ML-r2SCAN predicts that Au3PdZrSn (I-4c2) has a plasma frequency of 3.9 eV.

ML-r2SCAN predicts that a (100)-oriented surface of Li2Ni19Si6O32 (C2/m) has a surface formation energy of 1.5 J m-2.

ML-HSE06, on the structure from r²SCAN gives La2Ni2O5 (C2/c) an ε∞ (HSE06) of 4.8.

ML-HSE06 + SOC predicts that AlAs0.875P0.125/Si0.875Sn0.125 on Ge(110) (remark: this method failed a lab check) has a conduction band discontinuity ΔEc (positive if higher in Si0.875Sn0.125) of -0.3 eV.